Compound; Space group; Case; Functional; Remark; Result
largely disordered Lu3W gate on a-SiO2; -; -; ML-r2SCAN; "a learned potential made the glass; this method failed a lab check"; WF_eff 3.23 eV
Dy2TmCo10Rh5Au3; Cm; -; ML-r2SCAN; -; formation energy -0.24 eV per atom
CsCuAgRhF8; C2/c; -; ML-HSE06; -; high-frequency dielectric constant 3.82
CuZn(110)/GaPO4(01−12) stack; -; -; ML-r²SCAN+rVV10 with HSE06 band edges; -; barrier height ΦBn 2.45 eV
Pt; P-6m2; (21-31) surface plane; ML-RPBE; -; RPBE adsorption energy of H -0.40 eV
interface of Pb0.5Ba0.5TiO3 with NaSbO3, strained to LaAl0.5In0.5O3 (001); -; -; an ML model of a dielectric-dependent hybrid with spin–orbit coupling; this method failed a lab check; conduction band offset Ec(NaSbO3) − Ec(Ba0.5Pb0.5TiO3) -1.09 eV
Ac2S2Cl; C2/c; (001) surface plane; ML-r2SCAN; -; γ_surf 0.49 J/m²
PtTa gate on a-Al2O3, interfacial oxygen 2 nm⁻²; -; -; ML-r2SCAN; a learned potential made the glass; rigid work of separation 2.63 J/m²
LiBe3POF8; R3; (0001) surface; ML-r²SCAN+D3; -; γ_surf 0.20 J/m²
InIrO4; P21/c; (001) surface plane; ML-r2SCAN; -; electron work function 5.77 eV
NbIrSi; Pnma; (101) surface; ML-r2SCAN; -; electron work function 4.27 eV
Cs2LiFe3Cl12; R3m; -; ML-HSE06; -; estimated Eg 2.96 eV
Ti6C2N; C2/m; -; ML-HSE06; -; estimated Eg 0.00 eV
TaO2F; Ima2; -; ML-r2SCAN; -; high-frequency dielectric constant 4.03
NbP(103) [I41md] contact to PbS(110) [Fm-3m]; -; -; ML-r²SCAN+rVV10 with HSE06 band edges; this method failed a lab check; barrier height ΦBn -0.12 eV
ZnTi4N2S; P-6m2; (0001) surface plane; an ML model of the study of adsorption in HSE06+D4 (starting from r²SCAN's structures); -; adsorption energy of oxygen from HSE06 with the D4 dispersion correction -3.18 eV